Surrogate-model predictions

[ML-predicted r2SCAN+rVV10] fcc Rh (100) on top of orthorhombic Ba₂PdF₆ (100) (remark: this method failed a lab check: work of separation): work of interfacial separation = 0.95 J/m2
[ML-predicted r2SCAN+rVV10] P63/mmc Sr(0001) on P63/mmc MnAs(10-11): work of interfacial separation = 1.88 J/m2
[ML-predicted r2SCAN+rVV10] I4/m Nb5Se4(110) on Fd-3m Ge(100) (remark: this method failed a lab check: work of separation): work of interfacial separation = 1.03 J/m2
[ML-predicted r2SCAN+rVV10] cubic LaPb₃ (110) on top of tetragonal Nb₃Si₂ (110): work of interfacial separation = 2.61 J/m2
[ML-predicted r2SCAN+rVV10] bcc Ra (110) on top of γ′-Cu₃Al (001): work of interfacial separation = 1.93 J/m2
[ML-predicted r2SCAN+rVV10] hexagonal Ru (10-11) on top of bcc Nb (110): work of interfacial separation = 5.68 J/m2
[ML-predicted r2SCAN+rVV10] orthorhombic Co₂Si (001) on top of cubic K₂SnCl₆ (110) (remark: this method failed a lab check: work of separation): work of interfacial separation = 0.95 J/m2
[ML-predicted r2SCAN+rVV10] oP₁₀-CrB₄ (101) on top of orthorhombic PdS₂ (001) (remark: this method failed a lab check: work of separation): work of interfacial separation = 1.39 J/m2
[ML-predicted r2SCAN+rVV10] hexagonal ZrNi₃ (0001) on top of hexagonal Ta₂AlC (0001): work of interfacial separation = 5.02 J/m2
[ML-predicted r2SCAN+rVV10] La-terminated X1 oxyorthosilicate-type La₂SiO₅ (010)–Ti (0001) interface (remark: this method failed a lab check: a work of adhesion's change between two substrates): work of separation (WoS) = 1.84 J/m2
[ML-predicted r2SCAN+rVV10] I4/mcm V5Si3(100) on Pm-3m LiTl(100): work of interfacial separation = 2.63 J/m2
[ML-predicted r2SCAN+rVV10] P-3m1 NiTe2(0001) on Fm-3m Rb2Se(111) (remark: this method failed a lab check: work of separation): work of interfacial separation = 0.24 J/m2
[ML-predicted r2SCAN+rVV10] TiSi₂ (001) [Cmcm] on top of hexagonal Mg (0001): work of interfacial separation = 1.79 J/m2
[ML-predicted r2SCAN+rVV10] P4/mmm NbRu(101) on I-4 Ni3P(110): work of interfacial separation = 3.91 J/m2
[ML-predicted r2SCAN+rVV10] hexagonal NbB₂ (10-11) on top of monoclinic InTaO₄ (110) (remark: this method failed a lab check: work of separation): work of interfacial separation = 1.46 J/m2
[ML-predicted r2SCAN+rVV10] tetragonal Ta₂Se (001) on top of cubic Rb₂TeCl₆ (100) (remark: this method failed a lab check: work of separation): work of interfacial separation = 0.19 J/m2
[ML-predicted r2SCAN+rVV10] trigonal Sb₂Te (0001) on top of hexagonal YGa₂ (0001): work of interfacial separation = 2.24 J/m2
[ML-predicted r2SCAN+rVV10] Al3Sc(111) on Ta-ended Ta2N(10−11) (ε-Fe2N structure) (remark: this method has passed no lab check, and failed one on pairs that react): work of separation (WoS) = 3.5 J/m2
[ML-predicted r2SCAN+rVV10] P6/mmm ScB2(0001) on Pm-3n Nb3Ge(111): work of interfacial separation = 6.04 J/m2
[ML-predicted r2SCAN+rVV10] rock-salt ThSe (100) on top of cubic CrN (100) (remark: this method failed a lab check: work of separation): work of interfacial separation = 1.19 J/m2
[ML-predicted r2SCAN+rVV10] hexagonal Hf₂S (0001) on top of tetragonal AgAlSe₂ (101) (remark: this method failed a lab check: work of separation): work of interfacial separation = 2.55 J/m2
[ML-predicted r2SCAN+rVV10] cubic Xe (100) on top of hexagonal LaSeF (0001): work of interfacial separation = 0.27 J/m2
[ML-predicted r2SCAN+rVV10] tetragonal MnGa (001) on top of palmierite-type Ba₃V₂O₈ (01-15) (remark: this method failed a lab check: work of separation): work of interfacial separation = 1.3 J/m2
[ML-predicted r2SCAN+rVV10] MoSi-terminated A15-type Mo₃Si (001)–Ce (001) interface (remark: this method has passed no lab check, and failed one on pairs that react): work of separation (WoS) = 3.12 J/m2